ML-DFT (r2SCAN) predicts that Bi dissolved in Mo at 900 K has a ΔG_seg (bulk → GB) of -1.59 eV.
ML-hybrid DFT (HSE06) predicts that a (11-3)-oriented La2NiO4 surface (C2/m) (from the bulk band edges) has an E_vac − E_VBM of 5.41 eV.
ML-DFT (r2SCAN) gives Ca8RhAg2 (Im-3m) a plasma frequency of 2.90 eV.
ML-DFT (r2SCAN) predicts that a (113)-oriented Ba2TiPd9 surface (P4/mmm) has a work function of 3.38 eV.
ML-DFT (r2SCAN) predicts that Ag2CdSiS4 (I-42m) has an estimated bandgap of 1.38 eV.
ML-r2SCAN with HSE06 band edges gives Mo2N on a 6H-SiC(0001) substrate (remark: this method failed a lab check) an electron injection barrier of 1.19 eV.
ML-DFT (r2SCAN) gives Al6Cu9Rh7 (P2_1/m) an estimated bandgap of 0.00 eV.
ML-hybrid DFT (HSE06) predicts that zirconium replacing yttrium (Zr_{Y}) in NaY(CN2)2 (Pbcn) (remark: further charges may be stable) has a transition level ε(1+/0) measured from the VBM of 3.55 eV.